tetragonal CuMg$_8$Zn$_6$AlTe$_{16}$ in I$\bar{4}$2m, Pr$_\text{Mg}$ center by an ML model of the study of a defect (r2SCAN, against HSE06's band edges, with one trapped carrier's self-interaction removed) (remark: further charges may be stable) -> defect's formation energy in mid-gap, under the growth that favours it 1.64 eV
hexagonal CaMo$_2$O$_4$ in P6$_3$ by ML-r2SCANh -> static dielectric constant 10.2
monoclinic strontium dialuminate in C2/c, Mg$_\text{Al}$ center, growth conditions most conducive to defect formation by ML-r2SCAN with HSE06 band edges (remark: further charges may be stable) -> formation energy with Fermi level in mid gap 0.60 eV
Ba3Ni on amorphous HfO2 with 2 O/nm² between them by ML-r²SCAN (remark: a learned potential made the glass) -> unrelaxed work of separation 2.53 J/m²
cubic gallium fluoride in Pm$\bar{3}$m by ML-r²SCAN -> static dielectric constant 6.13
hexagonal TmScO$_3$ in P$\bar{6}$2c by ML-PBE0 -> electronic permittivity 3.70
Li2MgHgP2 in I-42d by ML-r²SCAN -> shear modulus 39.4 GPa
largely disordered LaY/amorphous ZrO$_2$ interface, interfacial oxygen 2 nm⁻² by ML-r²SCAN (remark: a learned potential made the glass) -> unrelaxed work of separation 4.84 J/m²
ErH₂/CdS(0001) interface by ML-r2SCAN with HSE06 band edges (remark: this method failed a lab check; 4f levels left out) -> electron barrier -0.29 eV
amorphous Ga$_{0.9}$La$_{0.1}$O$_{1.09}$N$_{0.27}$ in contact with GaN by ML-r2SCAN with hybrid band edges (remark: a learned potential made the glass; this method failed a lab check) -> electron barrier 0.43 eV
monoclinic Pb$_2$CdS$_3$ in P2$_1$/m by ML-HSE06 -> electronic permittivity 9.9
Be4Al7BO16 in P1, at 300 K by ML-r²SCAN -> isotopically pure lattice thermal conductivity 30.0 W/(m K)